# ML estimates for materials that may not exist

Fr2KInBr6 (francium potassium indium bromide) (space group Fm-3m, #225)
functional: ML-r²SCAN
r2SCAN gap without SOC: 3.08 eV

Ca-Cu compound CaCu2 (space group I4_1/amd, #141)
functional: ML-r²SCAN
interband part of Im ε(ω) at a photon energy of 1 eV: 24.3

Ca2Zr4VCu4Rh (space group Pm, #6)
functional: ML-r²SCAN
interband part of Im ε(ω) at a photon energy of 2 eV: 18.8

BiMoB (bismuth molybdenum boride) (space group Cmcm, #63)
functional: ML-r²SCAN
worst-axis resistivity scaling figure of merit ρ0 × λ: 72 ×10⁻¹⁶ Ω m²

CdBeTe2 (cadmium beryllium telluride) (space group Cm, #8), Cd_i, at the chemical potential limit most favorable to the defect
functional: ML-r2SCAN+rVV10 with HSE06 band edges
remark: further charges may be stable
defect formation energy ΔHD,q (q = +2, EF = EV): 0.49 eV

Ca-Ni-Ag compound CaNi2Ag3 (space group P6/mmm, #191)
functional: ML-r²SCAN
largest principal value of ωp: 4.82 eV

MgBi2S4 (space group Pnma)
functional: ML-r2SCAN+rVV10
highest longitudinal-optic mode frequency at the Brillouin zone centre: 351 cm⁻¹

Sr3MgAg (space group Cmcm)
functional: ML-r²SCAN
interband part of Im ε(ω) at a photon energy of 0.5 eV: 68

CaLa2BiO (space group Imm2)
functional: ML-r2SCAN+rVV10
C_abs/V of a small sphere in water (700–1350 nm): 11.4 μm²/μm³

Sc5Pd2Ga5 (space group Immm)
functional: ML-r²SCAN
Poisson ratio: 0.273

Y2O2(MoO4) (space group I-42m, #121)
functional: ML-r2SCAN shifted to the HSE06 gap
ordinary-ray index of refraction at a wavelength of 589 nm: 2.05

Fm-3m CaS(100) on Fm-3m KCl(100)
functional: ML-r2SCAN+rVV10
minimum interfacial distance: 3.01 Å

amorphous B43Si36Y21 at 2.796 g/cm³
functional: ML-r2SCAN+rVV10
remark: a learned potential made the glass; the potential biases the coordination
mean number of nearest neighbours: 5.5

ZnMnGe2O6 (space group C2/c)
functional: ML-r2SCAN+U shifted to the HSE06 gap
absorption coefficient at 589 nm from direct transitions: 0.0 per μm

V7Te12O36(O2)2 (space group P2/m, #10)
functional: ML-r²SCAN
energy advantage of parallel spin alignment over the best alternative arrangement: -1 meV per magnetic atom

Ti12Mn31Nb6V3W2 (space group Cccm, #66)
functional: ML-r²SCAN
interband part of Im ε(ω) at a photon energy of 5 eV: 10.6